Al<sub>2</sub>O<sub>3</sub>/Cd<sub>3</sub>Ti interface, interfacial oxygen 2 nm⁻² / ML-r2SCAN meta-GGA (remark: a learned potential made the glass; this method failed a lab check) / effective work function: 4.0 eV